# Estimates from a network trained on simulations for materials that may not exist (not first-principles results)

Crystal, Space group, Theory, Direct absorption at 589 nm [per μm]
O5H10Ag2N4Se2, P2/c, ML-r²SCAN+rVV10 shifted to the HSE06 gap, 0
C₁₀H₁₅Cl₅O₄, P2₁, ML-r²SCAN+rVV10 shifted to the HSE06 gap, 0